Surrogate-model predictions

[ML-r2SCAN+rVV10] cubic Fe4N(110) deposited on rhombohedral RbLaSe2(10-14) (remark: this method failed a lab check: work of separation): work per unit area to separate the interface into two free surfaces = 1.09 J m-2
[ML-r2SCAN+rVV10] orthorhombic LaRh(010) deposited on tetragonal Sn(100): work per unit area to separate the interface into two free surfaces = 1.7 J m-2
[ML-r2SCAN+rVV10] rhombohedral Ca2PI(10-14) deposited on cubic GaSb(100): work per unit area to separate the interface into two free surfaces = 0.82 J m-2
[ML-r2SCAN+rVV10] orthorhombic Y4C5(010) deposited on cubic ZnS(111)A (remark: this method failed a lab check: work of separation): work per unit area to separate the interface into two free surfaces = 2.25 J m-2
[ML-r2SCAN+rVV10] fcc Pt(100) deposited on tetragonal Zr9S2(001): work per unit area to separate the interface into two free surfaces = 6.17 J m-2
[ML-r2SCAN+rVV10] cubic CoGa(110) deposited on sulvanite-type Cu3TaTe4(110) (remark: this method failed a lab check: work of separation): work per unit area to separate the interface into two free surfaces = 1.05 J m-2
[ML-r2SCAN+rVV10] cubic InAs(110) deposited on hexagonal KSnAs(10-10): work per unit area to separate the interface into two free surfaces = 0.61 J m-2
[ML-r2SCAN+rVV10] hexagonal CrSi2(10-10) deposited on orthorhombic YF3(010): work per unit area to separate the interface into two free surfaces = 0.87 J m-2
[ML-r2SCAN+rVV10] P63/mmc VP(10-10) on Cmcm SnSe(010) (remark: this method failed a lab check: work of separation): work per unit area to separate the interface into two free surfaces = 0.51 J m-2
[ML-r2SCAN+rVV10] TaN(10-10) (P-6m2) deposited on cubic GaAs(100) (remark: this method failed a lab check: work of separation): work per unit area to separate the interface into two free surfaces = 1 J m-2
[ML-r2SCAN+rVV10] hexagonal NbSe2(0001) deposited on cubic BAs(111)B (remark: this method failed a lab check: work of separation): work per unit area to separate the interface into two free surfaces = 1.16 J m-2
[ML-r2SCAN+rVV10] orthorhombic PbCl2(001) deposited on hexagonal CdSe(0001)A: work per unit area to separate the interface into two free surfaces = 0.65 J m-2